Estimated by a model fitted to DFT

| Compound | Theory | Remark | Work of interfacial separation [J m⁻²] |
|---|---|---|---|
| NbRh₃(111) [Pm3̄m] on FePt(101) [P4/mmm] | ML-r2SCAN+rVV10 | - | 4.65 |
| SrNb₄O₆(001) [P4/mmm] on TiRe(100) [Pm3̄m] | ML-r2SCAN+rVV10 | - | 2.03 |
| Co₂MnAl(100) [Fm3̄m] on HoTl(100) [Pm3̄m] | ML-r2SCAN+rVV10 | - | 3.49 |
| HfS₂(0001) [P3̄m1] on LaSeF(0001) [P6₃/mmc] | ML-r2SCAN+rVV10 | - | 0.25 |
| PrH₂(110) [Fm3̄m] on TmMg(100) [Pm3̄m] | ML-r2SCAN+rVV10 | - | 1.76 |
| ZrSe₃(001) [P2₁/m] on NiBr₂(0001) [R3̄m] | ML-r2SCAN+rVV10 | - | 0.24 |
| Ir₂Si(010) [Pnma] on Ir(100) [Fm3̄m] | ML-r2SCAN+rVV10 | - | 5.09 |
| Pbam Y4C5(100) on P6/mmm YGa2(11-20) | ML-r2SCAN+rVV10 | - | 1.47 |
| Te₄O₉(0001) [R3̄] on RuGa₂(001) [Fddd] | ML-r2SCAN+rVV10 | - | 1.3 |
| Pd₃S(001) [Cmcm] on Sc₃InN(110) [Pm3̄m] | ML-r2SCAN+rVV10 | - | 3.92 |
| CaO₂H₂(0001) [P3̄m1] on CdSe(101̄0) [P6₃mc] | ML-r2SCAN+rVV10 | - | 0.27 |
| Fe₃Al(100) [Fm3̄m] on Pt₂B(101̄0) [P6₃/mmc] | ML-r2SCAN+rVV10 | - | 4.4 |
| NiSi₂(111) [Fm3̄m] on TmAu(110) [Pm3̄m] | ML-r2SCAN+rVV10 | - | 2.61 |
| Pm(0001) [P6₃/mmc] on ZrH₂(101) [I4/mmm] | ML-r2SCAN+rVV10 | - | 1.99 |
| Ta₄AlC₃(0001) [P6₃/mmc] on ZrRh₃(111) [Pm3̄m] | ML-r2SCAN+rVV10 | - | 5.2 |
| Li₃As(0001) [P6₃/mmc] on BaAgP(112̄0) [P6₃/mmc] | ML-r2SCAN+rVV10 | - | 0.87 |
| Pbcn Mo2C(101) on Fm-3m Co(110) | ML-r2SCAN+rVV10 | - | 4.71 |
| Ta₂N(0001) [P3̄1m] on IrGe₄(0001) [P3₁21] | ML-r2SCAN+rVV10 | - | 4.33 |
| NbTe₄(111) [P4/mcc] on CaMg₂Sb₂(0001) [P3̄m1] | ML-r2SCAN+rVV10 | this method failed a lab check: work of separation | 0.68 |
| KAgO(101) [I4/mmm] on RuAl₂(111) [Fddd] | ML-r2SCAN+rVV10 | - | 1.38 |
| Pd₂B(110) [Pnnm] on Ti₅Se₄(100) [I4/m] | ML-r2SCAN+rVV10 | - | 1.12 |
| Fm-3m CaSe(100) on I-42m Cu2CdGeSe4(001) | ML-r2SCAN+rVV10 | - | 0.63 |
| YP(100) [Fm3̄m] on CdCl₂(0001) [R3̄m] | ML-r2SCAN+rVV10 | this method failed a lab check: work of separation | 0.32 |
| NbB₂(101̄1) [P6/mmm] on Bi₂O₂Te(103) [I4/mmm] | ML-r2SCAN+rVV10 | this method failed a lab check: work of separation | 1.68 |
| Pm-3m VTc(110) on C2/m NbAs2(001) | ML-r2SCAN+rVV10 | - | 4.31 |
| Pbcn CaNb2O6(100) on Pnma CaSnO3(001) | ML-r2SCAN+rVV10 | - | 1.21 |
| SrGa₄(112) [I4/mmm] on MoP(0001) [P6̄m2] | ML-r2SCAN+rVV10 | - | 3.19 |
| P-62m NaO(10-10) on Fm-3m PbS(110) | ML-r2SCAN+rVV10 | - | 1.28 |
| Nb₄O₅(100) [P4₂/nmc] on MgSb₂O₆(001) [P4₂/mnm] | ML-r2SCAN+rVV10 | this method failed a lab check: work of separation | 5.57 |
| Pt₂B(0001) [P6₃/mmc] on YPO₄(110) [I4₁/amd] | ML-r2SCAN+rVV10 | this method failed a lab check: work of separation | 0.97 |
| K₂SO₄(100) [Pnma] on CaI₂(0001) [P3̄m1] | ML-r2SCAN+rVV10 | - | 0.15 |
| Pnma Co2Si(101) on I-42d MgSiAs2(110) | ML-r2SCAN+rVV10 | this method failed a lab check: work of separation | 2.58 |